Estimates, from a fitted model

Columns: ML-estimated highest phonon frequency [cm⁻¹]; ML-estimated θ_D [K]; ML-estimated coefficient of thermal conductivity [W/(m K)]; ML-estimated volume per atom [Å³]
La2MnCo0.98Ni0.02O6Sr0.1: 640, 395, 2.7, 11.85
Sn2Ni2Y: 234, 269, 24, 19.08
MgV2HfO8: 963, 445, 3.5, 12.72
KBa2V0.04O6I0.96: 736, 316, 1.4, 16.18
Sr8Si40.69Ga5.31: 433, 422, 9, 19.61
Rh4Co6Zn2O17: 653, 440, 5.0, 10.10
Fe2NiS4: 378, 370, 3.9, 15.65
Ni2P2H12O13: 3474, 520, 2.2, 8.27
V5Ge3P (P6_3/mcm): 447, 482, 4.2, 13.78
AuIO: 559, 138, 1.3, 22.7
KCuSbO4: 769, 344, 3.3, 14.52
InFeTe3: 220, 165, 1.2, 28.8
PtK2F4 (P4/mmm): 516, 232, 1.4, 17.96
FeVSO7: 1305, 419, 3.1, 12.80
Zn4Ta2O9: 811, 390, 3.3, 11.49
PdYC: 864, 319, 12, 16.18
ErGe2Os2: 295, 261, 11, 17.34
W6Tl4Y6O27: 852, 329, 1.9, 13.73
VNaSF4 (P2_1/c): 732, 302, 1.3, 15.01
Al0.912Mg0.0427Ba0.0013Hf0.044N: 830, 838, 13, 10.78
SrGdGeH: 707, 274, 2.4, 22.6
PtBaS3: 383, 197, 1.8, 24.1
Cs2Hf0.98Ge0.02I6: 175, 104, 0.45, 43.5
As4O5 (P2_1/m): 796, 237, 3.0, 16.41
LiCe2In2Sb4: 252, 191, 1.2, 28.6
ScLiRbAsF10: 742, 279, 1.1, 14.61
FeNaC2: 1410, 409, 11, 13.44
NaSi2As0.8P1.2: 541, 341, 4.4, 21.7
ZrSnTe4 (Cmc21): 219, 172, 1.0, 31.0
B0.85Ga0.15As: 712, 575, 170, 14.87
V4TbHO12: 1434, 387, 2.6, 13.00
PrNbO4: 808, 391, 2.8, 13.57